Machine-learning estimates, not calculations

surrogate HSE06 run on diamond cubic Si (Fd-3m), nearest-neighbour configuration of a single Cr interstitial and the Cu interstitial (remark: shallow levels aren't counted) finished: transition level above valence band (+2/+1) = 0.35 eV
ML-HSE06 run on alpha-quartz SiO2 (P3221), interstitial C beside a Ge_Si substitution finished: binding energy (positive if they attract) (between neutral defects) = 0.55 eV
ML-HSE06 run on 4H-SiC (P63mc), complex of Mg substituting for Si and an extra, interstitial N atom finished: binding energy (positive if they attract) (Mg_Si(0) + N_i(+1) → Mg_Si–N_i(+1)) = 2 eV
estimated HSE06 run on monoclinic HfO2 (P21/c), Hf at an interstitial site with the Cu_Hf substitutional defect as its nearest neighbour (remark: shallow levels aren't counted) finished: ε(+1/0) above the valence band maximum = 4.11 eV
estimated HSE06 run on GaAs (F-43m), Cr(i) [0], zinc-blende finished: hopping barrier for long-range diffusion = 0.57 eV
ML-predicted HSE06 run on bulk 2H-WS2, Ta_W-Mn_i pair (remark: shallow levels aren't counted) finished: ε(+1/0) − E_V = 1.17 eV
estimated HSE06 run on fluorite CaF2, C on F's site next to interstitial C finished: E_B (neutral) = 3.81 eV
ML-estimated HSE06 run on zinc-blende ZnSe, Ag_Zn-V_Zn pair finished: binding energy with the Fermi level at mid-gap = -0.44 eV
ML-HSE06 run on wurtzite GaN (P63mc), interstitial H next to interstitial Li finished: energy gain upon H_i(-1) + Li_i(+1) → H_i–Li_i(0) = 1.02 eV
estimated r2SCAN run on SiGe, ordered as zinc blende (the real alloy is random), Lu atom at an interstitial site in the +1 charge state finished: migration barrier = 1.82 eV
surrogate HSE06 run on wurtzite AlN, P_Al-Ti_Al complex finished: binding energy (positive if they attract) (P_Al(0) + Ti_Al(-1) → P_Al–Ti_Al(-1)) = 0.99 eV
ML-estimated HSE06 run on hexagonal La2O3 (P-3m1), Cl_O-V_O complex finished: binding energy of the pair in charge state +2 = 0.06 eV
estimated HSE06 run on germanium, N on Ge's site next to interstitial Cu finished: binding energy in the neutral charge state = 1.48 eV
ML-estimated HSE06 run on rutile TiO2 (P42/mnm), fluorine atom occupying an oxygen site paired with tin at a titanium site finished: association energy for F_O(+1) + Sn_Ti(0) → F_O–Sn_Ti(+1) = -0.08 eV
ML-HSE06 run on bixbyite In2O3 (Ia-3), substitutional C on the In sublattice next to a Ti_In substitution (remark: shallow levels aren't counted) finished: +3/+2 thermodynamic level (from VBM) = 0.22 eV
ML-HSE06 run on ceria (CeO2) (Fm-3m), nearest-neighbor pair of Si substituting for Ce and Al on the Ce site finished: binding energy (positive if they attract) (Al_Ce(-1) + Si_Ce(0) → Al_Ce–Si_Ce(-1)) = 0.43 eV